Predictions of a model fitted to DFT for known or invented materials (not calculations).

Task: estimate the ML-DFT-r2SCAN result for one hafnium and one germanium atom with their lattice sites swapped in ZrSi2-type hafnium digermanide (charge: 0).
Answer: energy to exchange two nearby atoms 2.9 eV

Q: What does ML-DFT-HSE06 give for interstitial iodine (I(i)) in Br1 Gd1 H1 I1 (space group P63mc, No. 186) (remark: further charges may be stable)?
A: The transition level above valence band (0/-1) is 2.0 eV.

Q: What does ML-DFT-r2SCAN give for Ca2 Cd1 H6 O6 (space group P21/c, No. 14)?
A: The static dielectric constant is 12.

Q: What does ML-DFT-PBEsol give for a (100) slab of LaSe2 (lanthanum diselenide) (space group P21/c, No. 14)?
A: The ionization energy is 5.4 eV.

Q: What does ML-r²SCAN+rVV10 with HSE06 band edges give for the interface between CuPd(110) and MgTiO3(0001)?
A: The electron barrier is 2.4 eV.

Task: estimate the ML-HSE06 + SOC result for Zn0.375Cd0.625S0.6875Te0.3125/In0.3125Ga0.6875As on InP(001) (remark: this method failed a lab check).
Answer: electron barrier from the first layer into the second -0.3 eV

Q: What does ML-DFT-r2SCAN give for MgS2O7 (space group P-1)?
A: The mean electron effective mass is 0.6 m_e.

Q: What does an ML model of a dielectric-dependent hybrid + SOC give for the junction between PbHfO3 and SrGe0.75Zr0.25O3 (substrate: CaHfO3(001)) (remark: this method failed a lab check)?
A: The electron barrier from the first layer into the second is 0.3 eV.

Task: estimate the ML-DFT-r2SCAN result for Eu7I2F12 (space group P-6) (at 300 K).
Answer: isotopically pure lattice thermal conductivity 1.4 W/(m K)

Task: estimate the ML-DFT-HSE06 result for the (010) surface of FrAcInAgSe4 (space group Cm) (from the bulk band edges).
Answer: ionization energy 5.3 eV

Q: What does ML-DFT-r2SCAN give for K3Na9Pa4O16 (space group Pbcn)?
A: The hole mass is 5 m_e.

Task: estimate the ML-DFT-HSE06 result for Ga on Ge's site in Sr3GeO (space group Pnma) (remark: further charges may be stable).
Answer: transition level above valence band (0/-1) 0.3 eV

Q: What does ML-DFT-r2SCAN give for glassy Fe0.77Co0.12Zr0.11 (remark: a learned potential made the glass; the modulus is about 15% above a fully relaxed glass's)?
A: The Young's modulus is 136 GPa.

Q: What does ML-DFT-HSE06 give for Br1 Ge1 Si1 (space group P63/mmc, No. 194)?
A: The predicted band gap is 1.4 eV.

Q: What does ML-HSE06 + SOC give for the junction between AlSb0.25P0.75 and Cd0.625Zn0.375S (substrate: GaAs(001)) (remark: this method failed a lab check)?
A: The hole barrier from the first layer into the second is 1.3 eV.

Task: estimate the ML-HSE06 + SOC result for the junction between Al0.5In0.5As and In0.875Ga0.125As0.6875P0.3125 (substrate: Al0.125Ga0.875Sb(110)) (remark: this method failed a lab check).
Answer: electron barrier from the first layer into the second -0.4 eV